amorphous Se-S-Si-As (35 at.% S, 12 at.% Si and 7 at.% As, balance Se); ML-r²SCAN+D3 (remark: a learned potential made the glass); formation energy: -0.17 eV/atom
As3 N1 Sr6 (R-3); ML-r²SCAN and r²SCAN+rVV10; static dielectric constant: 12.4
Ga1 N2 Sc2 V1 (C2/m); ML-r2SCAN; bulk modulus: 151 GPa
Co3 Si2 Ta1 (P2_1/m); ML-r2SCAN; shear modulus: 111 GPa
Au2Rh2O7 (Fd-3m); ML-r2SCAN; formation energy: -0.53 eV per atom
Br22 Cr3 Fe1 Na4 Rb7 (R-3m); ML-r²SCAN+U+rVV10; hole mass: 3.7 m_e
amorphous silicon hafnium yttrium oxide (Si0.45Hf0.32Y0.23O1.885); ML-r²SCAN+rVV10 (remark: a learned potential made the glass); Young's modulus: 97 GPa
Pt(111)/tetragonal BaTiO3(100) interface; ML-r²SCAN+rVV10 with HSE06 band edges (remark: this method failed a lab check); electron barrier: 0.60 eV